Surrogate-model predictions for known or invented materials:

1. Gd12Ta3AsO28 (C2/m), Ta monovacancy: ML-r²SCAN with HSE06 band edges (remark: further charges may be stable) transition level above valence band (0/-1) 1.5 eV
2. KLa2Y3CoO9 (P-1): ML-r2SCAN energy of formation -3.2 eV/atom
3. Cu3SbTe(001) slab (P4/nmm): ML-r2SCAN work function 4.8 eV
4. CaMgTi2Sb4(110) slab (Pm): ML-r2SCAN surface energy 0.6 J/m2
5. HfS2 (P-3m1), Nb on Hf's site, in the growth that favours it most: ML-r²SCAN+rVV10 with HSE06 band edges (remark: further charges may be stable) formation energy with Fermi level in mid gap 0.7 eV
6. cubic copper(110) on top of cubic thallium hexachloroplatinate (110): ML-r²SCAN+rVV10 with HSE06 band edges (remark: this method failed a lab check) electron barrier 0.3 eV
7. vanadium carbide (001)–bismuth(0001) interface: ML-r²SCAN+rVV10 (remark: this method failed a lab check) work of separation 0.6 J/m²
8. BeSn2As2 (R-3m), (01-12) surface: ML-r²SCAN+rVV10 work function 4.4 eV
9. amorphous B81Nb15Ge4 oxide: ML-r²SCAN+rVV10 (remark: a learned potential made the glass) Young's modulus 37 GPa
10. HfSe2 (P-3m1), interstitial Se, in the growth limit that most favours this defect: ML-r²SCAN+rVV10 with HSE06 band edges (remark: further charges may be stable) formation energy with Fermi level in mid gap 1.9 eV
11. Pd4Al3Si(3-1-21) slab (R3): ML-r2SCAN work function 4.6 eV
12. Rb2PtTl2Te4 (Fmmm): ML-r2SCAN mean electron mass 0.4 m_e